Surrogate-model predictions

We ran ML-estimated r2SCAN+rVV10 on P213 CoSi(100) on Cmcm BaZnOS(010) (remark: this method failed a lab check: work of separation) and found that its work of separation W_sep is 0.85 J/m^2.
When the cubic Nb₃Sn(110)/orthorhombic Bi₂SiO₅(100) interface is calculated with ML-estimated r2SCAN+rVV10 (remark: this method failed a lab check: work of separation), the work of separation W_sep is 3.81 J/m^2.
We ran ML-estimated r2SCAN+rVV10 on the hexagonal Cd(0001)/rhombohedral CaCO₃(10-11) interface (remark: this method failed a lab check: work of separation) and found that its work of separation W_sep is 0.4 J/m^2.
We ran ML-estimated r2SCAN+rVV10 on P-62m Pd2Si(10-10) on C2 Ni5Ge3(100) and found that its work of separation W_sep is 3.45 J/m^2.
We ran ML-estimated r2SCAN+rVV10 on the tetragonal Mo₃B₂(100)/cubic V₃Si(110) interface and found that its work of separation W_sep is 5.51 J/m^2.
When the TaN(10-10) [P-6m2]/perovskite KMgH₃(110) interface is calculated with ML-estimated r2SCAN+rVV10 (remark: this method failed a lab check: work of separation), the work of separation W_sep is 1.05 J/m^2.
When a film of Hf(0001) on LaAlO₃(11−20) is calculated with ML-estimated r2SCAN+rVV10 (remark: this method failed a lab check: a work of adhesion's change between two substrates), the work of separation W_sep is 2.3 J/m^2.
When the orthorhombic PtSi(100)/CsCl-type LiTl(100) interface is calculated with ML-estimated r2SCAN+rVV10, the work of separation W_sep is 2.26 J/m^2.
We ran ML-estimated r2SCAN+rVV10 on the CsCl-type LiTl(110)/L12 ScRh₃(111) interface and found that its work of separation W_sep is 2.5 J/m^2.
We ran ML-estimated r2SCAN+rVV10 on the tetragonal CuInSe₂(101)/trigonal SrMg₂As₂(10-11) interface and found that its work of separation W_sep is 0.65 J/m^2.
We ran ML-estimated r2SCAN+rVV10 on the cubic PbS(110)/tetragonal AgGaS₂(101) interface and found that its work of separation W_sep is 0.74 J/m^2.
We ran ML-estimated r2SCAN+rVV10 on the orthorhombic Pd₇Se₄(010)/orthorhombic NiSi(001) interface and found that its work of separation W_sep is 2.81 J/m^2.
We ran ML-estimated r2SCAN+rVV10 on Cmcm ZrSi2(021) on I41md TaP(103) and found that its work of separation W_sep is 2.01 J/m^2.
When Fm-3m Cs2ZrCl6(100) on Fm-3m NaI(100) is calculated with ML-estimated r2SCAN+rVV10, the work of separation W_sep is 0.14 J/m^2.
When the tetragonal AlInAs₂(112) [zincblende (110)]/cubic SrF₂(110) interface is calculated with ML-estimated r2SCAN+rVV10, the work of separation W_sep is 0.9 J/m^2.
When the monoclinic Nb₆C₅(110)/hexagonal WC(10-11) interface is calculated with ML-estimated r2SCAN+rVV10, the work of separation W_sep is 3.8 J/m^2.